PtFe₃ [Pm3̄m] | ML-PBEsol + spin-orbit coupling | phonon-limited resistivity at 300 K: 8 μΩ cm
MnAu₃ [P4₂/mnm] | ML-DFT-PBEsol | phonon-limited resistivity at 300 K: 13 μΩ cm
Zr₂Ti₅Te₁₄Pb₃ [R3̄m] | ML-DFT-r2SCAN | phonon-limited resistivity at 300 K: 197 μΩ cm
Zr₆Ni₇Sn₆ [P4̄m2] | ML-PBEsol + spin-orbit coupling | phonon-limited resistivity at 300 K: 74 μΩ cm
SrCu₃As₂ [C2/m] | ML-DFT-r2SCAN | phonon-limited resistivity at 300 K: 47 μΩ cm
La₂InSn₂O₃ [I4/mcm] | ML-DFT-r2SCAN | phonon-limited resistivity at 300 K: 46 μΩ cm
Ba₂Sr₈Pd [P1̄] | ML-DFT-r2SCAN | phonon-limited resistivity at 300 K: 63 μΩ cm
ScNi₅Al₂ [I4/mmm] | ML-DFT-r2SCAN | phonon-limited resistivity at 300 K: 12 μΩ cm